According to an ML model of a dielectric-dependent hybrid with spin–orbit coupling, PbHf0.75Ti0.25O3/Y0.5Bi0.5ScO3 on PbHf0.75Ti0.25O3(001) (remark: this method failed a lab check) has a hole barrier from the first layer into the second of 0.04 eV.
According to ML-r2SCAN+rVV10, the Ga2BaTe4S2(101) surface (space group #34) has an ionization energy of 5.24 eV.
According to ML-r2SCAN+U, CoCd2O4 (space group #227) has a bulk modulus of 146 GPa.
According to ML-HSE06, Hg on Ag's site in AgCuHgSiSe4 (space group I-4) (remark: further charges may be stable) has a transition level above valence band (+1/0) of 0.81 eV.
At the ML-r2SCAN+U+rVV10 level, Cu3K4Br10 (space group #139) shows a predicted band gap of 0.00 eV.
At the ML-r2SCAN+rVV10 level, ScAgTeSe (space group #24) shows a mean electron effective mass of 0.95 m_e.
At the ML-r2SCAN level, amorphous hafnium silicate covered by Re3Pd (remark: a learned potential made the glass; this method failed a lab check) shows an effective work function of 4.56 eV.
According to ML-r2SCAN, glassy hafnium-calcium-tantalum-titanium (42 at.% Hf, 22 at.% Ca, 18 at.% Ta and 18 at.% Ti) (remark: a learned potential made the glass; the modulus is about 15% above a fully relaxed glass's) has a Young's modulus of 53 GPa.
At the ML-r2SCAN+rVV10 level, Sr-doped Ta2O5 glass (18 cation % Sr) (remark: a learned potential made the glass) shows a formation energy of -3.12 eV/atom.
At the ML-r2SCAN+rVV10 level, C12H12CoN8 (space group #14) shows a mean electron effective mass of 19.7 m_e.
At the ML-r2SCAN+rVV10 level, amorphous La60P31Hf9 oxide (remark: a learned potential made the glass) shows a Young's modulus of 73 GPa.
According to ML-r2SCAN, MgNiCuGa (space group F-43m) has a predicted band gap of 0.00 eV.
At the ML-r2SCAN level, the Mo6CaTe8(10-14) surface (space group #148) shows an adsorption energy of F by r2SCAN of -0.78 eV.
According to ML-r2SCAN+U, LuCr3Sb4O12 (space group #155) has a bulk modulus of 94 GPa.
According to ML-r2SCAN, ZnLi3Na3O4 (space group #13) has a mean electron effective mass of 0.45 m_e.
At the ML-r2SCAN+rVV10 with HSE06 band edges level, interstitial H in Bi6WO12 (space group R-3) (in the growth that favours it most) (remark: further charges may be stable) shows a formation energy with Fermi level in mid gap of 0.32 eV.
According to ML-r2SCAN, C11H11ClN4O2 (space group #9) (at T = 300 K) has an isotopically pure lattice thermal conductivity of 1.24 W/(m K).
According to ML-r2SCAN+rVV10 with HSE06 band edges, Ag(111) on KBr(001) (rock salt structure) has an electron barrier of 2.42 eV.
At the ML-r2SCAN+rVV10 with HSE06 band edges level, hexagonal carbon(0001) on top of zinc fluoride (110) (remark: this method failed a lab check) shows an electron barrier of 0.54 eV.
According to ML-r2SCAN with HSE06 band edges, Pd5B2 on Si(110), with segregated Ge (remark: this method failed a lab check) has an electron barrier of 0.57 eV.
At the ML-r2SCAN+rVV10 level, Si30.6B5.8O50.9N12.7 glass (remark: a learned potential made the glass) shows a density of 2.30 g/cm³.
According to ML-r2SCAN, the NiSi2Zn(114) surface (space group #139) has a work function of 4.60 eV.
At the ML-r2SCAN+D3 level, amorphous As42Ga29Ge29 (remark: a learned potential made the glass) shows a formation energy of -0.28 eV/atom.
At the ML-r2SCAN level, ordered Ga2Mo0.875W0.125N4 (space group #22) (remark: without LO-TO splitting) shows a highest zone-center phonon frequency of 939 cm-1.